Predictions of a model fitted to DFT for possibly hypothetical materials.

Within ML-r²SCAN, PdPt7Bi2Sb2 in I4/mmm is found to have a product of bulk resistivity and mean free path (ρ0λ) along the optimal axis of 11.2 ×10⁻¹⁶ Ω m².
Cu₂PuSe₂ in I4/mmm was studied in ML-HSE06, where its optical reflectivity at photon energies below Eg equals 0.283.
Within ML-r2SCAN+rVV10, C₁₂H₄N₂Se₂ in P-1 is found to have an energy distance from the lowest conduction band to the next of 0.96 eV.
Within ML-r²SCAN, Fe₂YSi₂(101) in I4/mmm is found to have a mean in-plane tensile surface stress of -0.17 N/m.
Sc₅La₄GeTe₇Se in R3m was studied in ML-r2SCAN+rVV10, where its average volume per atom equals 28.1 Å3/atom.
Within ML-r2SCAN+rVV10 shifted to the HSE06 gap, K₂VTe₂Mo in C2/m is found to have an ideal solar conversion efficiency of a 0.5 micron thick PV cell without phonon-assisted absorption of 24.1 %.
Within ML-r2SCAN+rVV10, Nb₂CuTe₄ in Pm is found to have a density of states at the Fermi level of 0.446 per eV per atom.
ZnNiRuO₉P₂ in Pnma was studied in ML-r2SCAN+U, where its E(next same-spin CB) − E(lowest CB) equals 0.00 eV.
Ta₆Y₆BP₄N in P4/nmm was studied in ML-r²SCAN, where its product of bulk resistivity and mean free path (ρ0λ) along the optimal axis equals 17.0 ×10⁻¹⁶ Ω m².
Within ML-r²SCAN, Pd2SeS in P42/m (at 300 K) is found to have a median lifetime of heat-carrying phonons of 55 ps.
Within ML-HSE06, CsNaMnI4 in Pbam is found to have an optical anisotropy Δn of 0.035.
CdSe (cadmium selenide) in P4₂/mnm was studied in ML-r2SCAN+rVV10 shifted to the HSE06 gap, where its photon energy at which the direct absorption coefficient reaches 10 μm⁻¹ equals 3.09 eV.
Within ML-r2SCANh, SnC (tin carbide) in F-43m is found to have a magnetization M of 0.000 μB per atom.
Within ML-r²SCAN, Nb₅Si₄ in I4/m is found to have a vl of 6.76 km s⁻¹.
Within ML-r²SCAN, Ga₅Au₆Y₃ in Immm is found to have an electrical resistivity times electron MFP of 17.8 ×10⁻¹⁶ Ω m².
Within ML-r2SCAN with spin–orbit coupling, Li3MgAgCl6 in I41/a is found to have a valence-band spin-splitting coefficient α of 0.0000 eV Å.
Zr₇TiSi₈Ru₁₆ in C2 was studied in ML-r²SCAN, where its phonon band center equals 221 cm^-1.
Co₉CrSi₂ in P4/mmm was studied in ML-r²SCAN, where its interband imaginary permittivity ε″ at 3 eV equals 16.2.
Within ML-r²SCAN, Lu₂Si₄CN₆ in P2₁/c is found to have a phonon band center of 514 cm^-1.
Pt₃PdGa₈Ba₂ in R3m was studied in ML-r²SCAN, where its bulk modulus (K) equals 79 GPa.
IrVMn₆ in Cmmm was studied in ML-r²SCAN, where its real dielectric function ε1(633 nm) equals 6.6.
Pd(111) on a MnP-type NiGe(011) substrate was studied in ML-r2SCAN+rVV10 (remark: this method failed a lab check), where its wetting angle θ equals 45 deg.
Al(001) on TiSi(110) (FeB structure) was studied in ML-r2SCAN+rVV10, where its interfacial separation equals 1.59 Å.
Au₄Sc₂Se₃ in Pmmn was studied in ML-r²SCAN, where its ΔHf (incl. SOC) equals -0.83 eV atom⁻¹.